Surrogate-model predictions

Task: estimate the ML-predicted HSE result for Bi diffusing interstitially in hafnium silicate (HfSiO4) [I4_1/amd] (zircon-type, singly positive).
Answer: migration barrier 0.49 eV

Q: What does ML-HSE give for Si on In's site next to interstitial Mn in InGaZnO4 [P2/m] (an ordered alloy)?
A: The E_bind ((Si_In–Mn_i)[1+] formed from Si_In[1+] + Mn_i[0], energy released on pairing) is 0.53 eV.

Task: estimate the ML-estimated HSE result for the complex formed by I at the O position and Fe at the Al position in corundum (alumina).
Answer: E_bind ((Fe_Al–I_O)[2−] formed from Fe_Al[1−] + I_O[1−], energy released on pairing) 1.55 eV

Q: What does ML-r²SCAN give for Ru diffusing interstitially in hafnium oxide (HfO2) [P2_1/c] (monoclinic, doubly positive)?
A: The migration barrier is 3.81 eV.

Task: estimate the ML-predicted HSE result for the complex formed by a Si antisite on the O site and Mg at the Si position in α-quartz silica [P3_221].
Answer: E_bind ((Mg_Si–Si_O)[1+] formed from Mg_Si[1−] + Si_O[2+], energy released on pairing) 7.77 eV

Q: What does ML-estimated HSE give for W on Be's site next to interstitial Ni in wurtzite BeO [P63mc] (remark: shallow levels aren't counted)?
A: The transition level ε(4+/3+) measured from the VBM is 1.7 eV.

Task: estimate the ML-predicted HSE result for the complex formed by an interstitial Be atom and a missing Ga atom in gallium nitride (GaN) (remark: shallow levels aren't counted).
Answer: transition level ε(2+/1+) measured from the VBM 0.02 eV

Task: estimate the ML-estimated HSE result for the complex formed by Ta at the Ce position and F at the O position in ceria (CeO2) (remark: shallow levels aren't counted).
Answer: transition level ε(2+/1+) measured from the VBM 3.1 eV

Q: What does surrogate HSE give for the complex formed by an interstitial Mn atom and Zn at the Mo position in 2H-molybdenum disulfide?
A: The E_bind ((Zn_Mo–Mn_i)[1+] formed from Zn_Mo[1−] + Mn_i[2+], energy released on pairing) is 1.84 eV.

Task: estimate the ML-predicted r²SCAN result for v_Te-mediated O_Te diffusion in zinc telluride (ZnTe) (net charge +4).
Answer: migration barrier 1.45 eV

Task: estimate the estimated HSE result for the complex formed by Sc at the Si position and Sb at the C position in 4H-silicon carbide (remark: shallow levels aren't counted).
Answer: transition level ε(3+/2+) measured from the VBM 0.02 eV

Q: What does ML-HSE give for the complex formed by an interstitial Cl atom and Mo at the B position in h-boron nitride (remark: shallow levels aren't counted)?
A: The transition level ε(2+/1+) measured down from the CBM is 3.8 eV.

Q: What does ML-predicted HSE give for Pd diffusing interstitially in gallium oxide (Ga2O3) [C2/m] (β-phase, net charge 0)?
A: The migration barrier is 0.33 eV.

Task: estimate the ML-HSE result for the complex formed by Sn at the Si position and Ba at the Si position in β-silicon nitride.
Answer: E_bind ((Ba_Si–Sn_Si)[2−] formed from Ba_Si[2−] + Sn_Si[0], energy released on pairing) 0.09 eV

Q: What does ML-HSE give for the complex formed by W at the Ge position and Ta at the Ge position in rutile germanium dioxide [P4_2/mnm] (remark: shallow levels aren't counted)?
A: The transition level ε(1+/0) measured from the VBM is 3.69 eV.

Q: What does ML-estimated HSE give for interstitial Ni next to interstitial Si in diamond cubic Si [Fd-3m]?
A: The E_bind (Fermi energy at the conduction band edge, energy released on pairing) is 0.84 eV.